Rough figures, taken from calculations and perturbed at random

approximate HSE06 run on Y2O3 [Ia-3], Ti migration by the interstitial mechanism, bixbyite, charge +4 (remark: r2SCAN's barrier changed by -0.51 eV from the smaller supercell to the larger, so it may not be converged in the cell's size) finished: migration barrier (in all three dimensions) = 1.53 eV
approximate HSE06 run on wurtzite BeO, mobile interstitial Ni, q = +2, unpaired electrons: 2 finished: hopping barrier for long-range diffusion (within the (0 0 1) plane) = 1.18 eV
approximate r2SCAN run on YOF [R-3m], W in interstitial configuration in charge state +6, rhombohedral (remark: r2SCAN's barrier changed by -1.82 eV from the smaller supercell to the larger, so it may not be converged in the cell's size; In r2SCAN another form that isn't compact lies up to 0.2 eV below the one that the barrier counts from; In r2SCAN the search met a form with two or more host atoms on other elements' sites, 4.0 eV under the path's top; The r2SCAN search in 96 sites also met a path whose top is at only about 1.3 eV; The lowest form's or the saddle's largest moves, in the smaller cell and then in HSE06, add up to over 0.8 Å, so HSE06's value is less sure) finished: migration barrier (within the (0 0 1) plane) = 1.8 eV
approximate r2SCAN run on Ti [P63/mmc], N_i, hcp finished: energy barrier for diffusion (excluding formation) (in all three dimensions) = 2.55 eV
approximate r2SCAN run on SiC [P63mc], As_Si bound to a nearest-neighbour Si vacancy carrying total charge +1, 4H (remark: The program warned of excitonic_instability at the lowest form or on the highest hop, so an electronic state may not be the lowest; At the highest saddle the closed shell isn't the lowest electronic state; If the spin changes on the way, to 2 unpaired electrons, the barrier in r2SCAN could be as low as 5.51 eV) finished: activation energy for migration (at least along [1 2 0]) = 6.37 eV
approximate HSE06 run on Ga2O3 [C2/m], vacancy-mediated N_O (V_O partner) with charge -1, β-phase finished: diffusion barrier (along [0 1 0]) = 3.94 eV
approximate HSE06 run on BN [P63/mmc], migration of interstitial Cr, hexagonal, charge +1, unpaired electrons: 5 finished: migration enthalpy (within the (0 0 1) plane) = 0.42 eV
approximate HSE06 run on quartz-type GeO2, interstitially diffusing Ta with charge +2, unpaired electrons: 1 (remark: In r2SCAN a form with the displaced host atom further from the guest, or the host further rearranged, lies up to 0.3 eV below the lowest compact form) finished: migration barrier (along [0 0 1]) = 0.98 eV
approximate r2SCAN run on zinc-blende ZnSe, -1 state of N on Se moving with a neighbouring V_Se finished: diffusion barrier (in all three dimensions) = 3.17 eV
approximate r2SCAN run on Cu2O [Pn-3m], Ni migration by the interstitial mechanism, cuprite, charge +1, unpaired electrons: 1 finished: kinetic barrier to long-range diffusion (in all three dimensions) = 0.65 eV
approximate r2SCAN run on ZrO2 [P21/c], Ta in interstitial configuration in charge state +2, monoclinic, unpaired electrons: 1 finished: rate-limiting migration barrier (along [1 0 1]) = 1.82 eV
approximate r2SCAN run on ZnTe [F-43m], K_i in the +1 charge state, zinc-blende (remark: The lowest form's or the saddle's largest moves, in the smaller cell and then in HSE06, add up to over 0.8 Å, so HSE06's value is less sure) finished: kinetic barrier to long-range diffusion (in all three dimensions) = 0.85 eV
approximate HSE06 run on polar orthorhombic HfO2, Au_i in the -1 charge state (remark: In r2SCAN a form with the displaced host atom further from the guest, or the host further rearranged, lies up to 0.1 eV below the lowest compact form) finished: rate-limiting migration barrier (along [0 0 1]) = 1.15 eV
approximate r2SCAN run on TiO2, vacancy-mediated Al_Ti (V_Ti partner) in the -5 charge state, anatase (remark: The guest and the vacancy have formal charges of one sign, so they may repel, and be kept together only by the definition) finished: rate-limiting migration barrier (within the (1 0 -1) plane) = 2.39 eV
approximate r2SCAN run on crystalline InGaZnO4, with Ga and Zn ordered in rows, F_i in charge state -1 finished: diffusion barrier (along [0 1 0]) = 1.06 eV
approximate HSE06 run on GaSb [F-43m], La migration by the interstitial mechanism, zinc-blende, charge +3 finished: migration enthalpy (in all three dimensions) = 2.22 eV